Surrogate-model predictions

hexagonal TaB2(10-11)/B2 TiTc(111) stack
functional: surrogate r²SCAN+rVV10
work of separation (WoS): 4.22 J/m^2